ML-r2SCAN+U and HSE06 gives Mg₁₀NbV₅O₁₆ in P1̄, no. 2 an ε_∞ of 4.30.
ML-r²SCAN gives W₆PoSe₆S₅ in P31m, no. 157 an electronic contribution to the dielectric constant from r2SCAN of 11.9.
ML-r²SCAN predicts that Zr₃Cu₄GePb₂O₁₂ in R3m, no. 160 has an electronic contribution to the dielectric constant from r2SCAN of 5.79.
ML-HSE predicts that Zn₂MnTeO₆ in P2₁/c, no. 14 has an ε_∞ of 4.00.
ML-r2SCAN and HSE06 gives CaHfF₆ in R3̄, no. 148 an ε_∞ of 1.92.
ML-HSE06, on the structure from r2SCAN+U predicts that La₂ZnSe₄ in P4₂/ncm, no. 138 has an ε_∞ of 6.91.
ML-r2SCANh predicts that BaDy₂Sb₂O₉ in P2₁, no. 4 has an ε_∞ of 3.71.
ML-r²SCAN predicts that Ra₂P₂Te₆ in P2₁/c, no. 14 has an electronic contribution to the dielectric constant from r2SCAN of 7.81.
ML-HSE predicts that BaNi₃(CO₃)₄ in R32, no. 155 has an ε_∞ of 3.07.
ML-HSE predicts that LuCuW₂O₈ in P2/c, no. 13 has an ε_∞ of 5.08.
ML-HSE predicts that Sr₃MgBe₅As₆ in C2/m, no. 12 has an ε_∞ of 8.9.
ML-HSE predicts that BaLaNpO₆ in P3̄1c, no. 163 has an ε_∞ of 3.70.
ML-r²SCAN predicts that Cu₄ZrSe₄ in I4̄2m, no. 121 has an ε_∞ of 8.5.
ML-HSE predicts that C14H28N2O8 in C2 has an ε_∞ of 2.38.
ML-r²SCAN gives Tl16C8TeS7 in I-4 an electronic contribution to the dielectric constant from r2SCAN of 11.8.
ML-HSE predicts that praseodymium sesquioxide in R3̄c, no. 167 has an ε_∞ of 3.89.